ML estimates for real and hypothetical materials:

Task: estimate the ML-r²SCAN result for SiO₂/HfO₂ (amorphous, oxide dipole layer with In/Na = 75/25) (remark: a learned potential made the glass; this method failed a lab check; the HfO2 is largely crystalline).
Answer: Vth shift -0.648 V

Q: What does ML-r2SCAN+rVV10 give for non-crystalline Ta₀.₄₉Si₀.₃₈Al₀.₁₃Ox (remark: a learned potential made the glass)?
A: The E is 75 GPa.

Task: estimate the ML-r2SCAN with HSE06 band edges result for a Nb₃Te₄/α-Ga₂O₃(0001) Schottky contact (remark: this method failed a lab check).
Answer: Schottky barrier Φn 1.14 eV

Q: What does ML-r²SCAN give for Tl₆Cu₅Ni₅(111) surface (space group C2)?
A: The electron work function is 3.88 eV.